| crystal | method | remark | gate threshold voltage shift [V] |
|---|---|---|---|
| amorphous SiO2/HfO2 with an oxide layer of 75% P and 25% Eu | ML-r2SCAN | a learned potential made the glass; this method failed a lab check; the HfO2 is largely crystalline | -0.468 |
| a-SiO2/a-HfO2 interface with Ga–Ho oxide interlayer (cation ratio 75:25) | ML-r2SCAN | a learned potential made the glass; this method failed a lab check; the HfO2 is largely crystalline | -0.020 |
| a-SiO2/a-HfO2 interface with Lu–Mo oxide interlayer (cation ratio 75:25) | ML-r2SCAN | a learned potential made the glass; this method failed a lab check; the HfO2 is largely crystalline | -0.153 |
| a-SiO2/a-HfO2 interface with Ca–Yb oxide interlayer (cation ratio 50:50) | ML-r2SCAN | a learned potential made the glass; this method failed a lab check; the HfO2 is largely crystalline | -0.602 |
| CeO_x-inserted amorphous SiO2/HfO2 at a cation dose of 10.9×10¹⁴ cm⁻² | ML-r2SCAN | a learned potential made the glass; this method failed a lab check; the HfO2 is largely crystalline | -0.486 |
| a-SiO2/a-HfO2 interface with Sn–Ga oxide interlayer (cation ratio 75:25) | ML-r2SCAN | a learned potential made the glass; this method failed a lab check; the HfO2 is largely crystalline | 0.019 |
| a-SiO2/a-HfO2 interface with Po–Ta oxide interlayer (cation ratio 75:25) | ML-r2SCAN | a learned potential made the glass; this method failed a lab check; the HfO2 is largely crystalline | -0.865 |
| a-SiO2/a-HfO2 interface with Ga–Ho oxide interlayer (cation ratio 50:50) | ML-r2SCAN | a learned potential made the glass; this method failed a lab check; the HfO2 is largely crystalline | -0.146 |
| a-SiO2/a-HfO2 interface with Rb–In oxide interlayer (cation ratio 75:25) | ML-r2SCAN | a learned potential made the glass; this method failed a lab check; the HfO2 is largely crystalline | -1.706 |
| a-SiO2/a-HfO2 interface with Na–Ag oxide interlayer (cation ratio 75:25) | ML-r2SCAN | a learned potential made the glass; this method failed a lab check; the HfO2 is largely crystalline | -1.539 |
| a-SiO2/a-HfO2 interface with U–Te oxide interlayer (cation ratio 50:50) | ML-r2SCAN | a learned potential made the glass; this method failed a lab check; the HfO2 is largely crystalline | -0.529 |
| a-SiO2/a-HfO2 interface with Al–Ge oxide interlayer (cation ratio 50:50) | ML-r2SCAN | a learned potential made the glass; this method failed a lab check; the HfO2 is largely crystalline | 0.121 |
| a-SiO2/a-HfO2 interface with Be–Ge oxide interlayer (cation ratio 50:50) | ML-r2SCAN | a learned potential made the glass; this method failed a lab check; the HfO2 is largely crystalline | 0.089 |
| amorphous SiO2/HfO2 with an oxide layer of 50% B and 50% In | ML-r2SCAN | a learned potential made the glass; this method failed a lab check; the HfO2 is largely crystalline | -0.122 |
| a-SiO2/a-HfO2 interface with Be–Gd oxide interlayer (cation ratio 50:50) | ML-r2SCAN | a learned potential made the glass; this method failed a lab check; the HfO2 is largely crystalline | -0.230 |
| a-SiO2/a-HfO2 interface with Ce–Pr oxide interlayer (cation ratio 50:50) | ML-r2SCAN | a learned potential made the glass; this method failed a lab check; the HfO2 is largely crystalline | -0.527 |